Estimates, from a fitted model

# ML-estimated E_g [electron-volts]; ML-estimated highest zone-centre phonon frequency [THz]; ML-estimated volume per atom [Å³]; ML-estimated room-temperature thermal conductivity [W/m·K]
P-3m1 Mg2SrP2 is 2.09 9.5 23.2 6.8
SnAgLaS4 is 1.94 10 23.2 0.79
TeS is 1.38 9.5 27.7 1.91
Ag2Ta2Na3Rb3O9 is 3.11 23 16.61 0.92
V2Rb2P2S11 is 1.63 19 25.0 1.14
Ga3TbHo4S12 is 2.41 12 21.7 1.24
I-42d ZnGeSb2 is 0.53 7.1 28.1 7.1
Cs2Te0.7Sn0.3Br6 is 2.26 6.4 36.4 0.332
Zr0.23Ta0.77O2 is 0.50 24 11.66 2.93
P21/c Ag3ScP2O8 is 3.50 34 12.47 1.06
AgSmTe2 is 1.11 4.5 29.4 0.86
I4TeTl6 is 1.77 3.3 37.9 0.313
B12Ba8O41Rh10 is 2.26 38 12.56 4.30
TaInN2 is 1.07 21 12.94 11.1
Ga2Se0.5Te2.5 is 1.19 7.7 30.1 1.90
GaCa3Sb3 is 0.71 7.2 29.4 1.48